Surrogate-model predictions

Task: estimate the ML-DFT-HSE06 result for Cu<sub>i</sub>-F<sub>i</sub> in monoclinic hafnium dioxide (P2<sub>1</sub>/c).
Answer: association energy (Cu<sub>i</sub><sup>•</sup> + F<sub>i</sub>′ ⇌ (Cu<sub>i</sub>–F<sub>i</sub>)<sup>×</sup>, positive means attraction) 0.64 eV

Task: estimate the ML-predicted DFT-HSE06 result for Fe<sub>Cu</sub>-Lu<sub>Cu</sub> in cuprite (dicopper oxide).
Answer: association energy (Fe<sub>Cu</sub><sup>×</sup> + Lu<sub>Cu</sub><sup>•</sup> ⇌ (Fe<sub>Cu</sub>–Lu<sub>Cu</sub>)<sup>•</sup>, positive means attraction) 0.52 eV